ML estimates for materials that may not exist:

1. Mn4Cu6Te3MoO22 (space group P21/c): ML-r2SCAN+U vibrational free energy F_vib at T = 1000 K -226 meV atom⁻¹
2. Cd7NiIr2O12 (space group R32): ML-r2SCAN+U vibrational free energy F_vib at T = 1000 K -291 meV atom⁻¹
3. LiTb2Cd2AgTe6 (space group C2/m): ML-r2SCAN+rVV10 vibrational free energy F_vib at T = 1000 K -541 meV atom⁻¹
4. Sr3BSb3 (space group P21/c): ML-r2SCAN+rVV10 vibrational free energy F_vib at T = 1000 K -460 meV atom⁻¹
5. ScPS4 (space group I222): ML-r2SCAN+rVV10 vibrational free energy F_vib at T = 1000 K -308 meV atom⁻¹
6. W2NiP (space group I41md): ML-r²SCAN vibrational free energy F_vib at T = 1000 K -337 meV atom⁻¹
7. Cs7Er7Al2O17 (space group P4/ncc): ML-r²SCAN vibrational free energy F_vib at T = 1000 K -318 meV atom⁻¹
8. BaCu2Se2 (space group I4/mmm): ML-r²SCAN vibrational free energy F_vib at T = 1000 K -521 meV atom⁻¹
9. AgInSe2 (space group P42/m): ML-r2SCAN+rVV10 vibrational free energy F_vib at T = 1000 K -530 meV atom⁻¹
10. ZnZrSb2O8 (space group P2): ML-r²SCAN vibrational free energy F_vib at T = 1000 K -201 meV atom⁻¹
11. TaMn3GaO10 (space group R-3m): ML-r2SCAN+U vibrational free energy F_vib at T = 1000 K -165 meV atom⁻¹
12. BaZr3O4F6 (space group Fm-3m): ML-r²SCAN vibrational free energy F_vib at T = 1000 K -232 meV atom⁻¹